compound	space group	case	theory	remark	transition level above valence band (+1/0) [eV]
cadmium zinc oxide (Cd$_5$ZnO$_6$)	C2/m	O vacancy	ML-DD-RSH-CAM	further charges may be stable	1.79
SrAl$_2$Sb$_2$O$_7$	R32	Sb-site Se	ML-r²SCAN with HSE06 band edges	further charges may be stable	3.06
silver thioarsenate	Pmn2$_1$	As-site N	ML-r²SCAN with HSE06 band edges	further charges may be stable	0.47
praseodymium indate	R$\bar{3}$c	O vacancy	ML-PBE0	further charges may be stable; 4f levels left out	3.00
Y2ScSi9N15	P63/mmc	interstitial Si	ML-HSE06	further charges may be stable	3.23
YBTe$_3$O$_{12}$	C2/c	native O interstitial	ML-HSE06	further charges may be stable	2.00
mercury cadmium sulfide (HgCdS$_2$)	Pmn2$_1$	H interstitial	ML-HSE06	further charges may be stable	1.23
CuInSiS$_4$	Cmcm	S-on-Si antisite	ML-HSE06	further charges may be stable	0.58
strontium vanadium nitride (Sr$_2$VN$_3$)	C2/c	Sr-site La	ML-r²SCAN with HSE06 band edges	further charges may be stable	2.39
potassium gallium telluride (KGaTe$_2$)	I$\bar{4}$2d	Te-on-Ga antisite	ML-r²SCAN+rVV10 with HSE06 band edges	further charges may be stable	0.67
Rb$_2$Bi$_2$(SeO$_3$)$_3$F$_2$	Cm	O-site Cl	ML-HSE06	further charges may be stable	2.15
BaMo$_4$O$_8$(AsO$_4$)$_2$	I$\bar{4}$2m	Mo vacancy	ML-r²SCAN with HSE06 band edges	further charges may be stable	1.06